Estimates, from a fitted model

For each compound: ML-estimated high-frequency permittivity; ML-estimated volume per atom [Å³]; ML-estimated melting point [K]; ML-estimated Debye temperature [K]; ML-estimated thermal conductivity [W/m·K]
LaMnAsS | 9.2, 23, 1652, 254, 3.4
CuIr2O6Te | 7.6, 11.8, 1319, 320, 5.5
EuBe2Sb2 | 11.7, 23, 1505, 269, 6.6
Ga0.91In0.09N | 5.2, 11.8, 2052, 591, 34
Cu2Bi2Se3O2 | 14.9, 18.8, 1021, 199, 0.8
Sr4RhO10 | 4.12, 13.8, 1324, 361, 1.6
B2MnCoO6 | 4.51, 8.9, 1382, 640, 7.3
Ca2.52Dy1.48As3 | 9.6, 25, 2038, 286, 1.7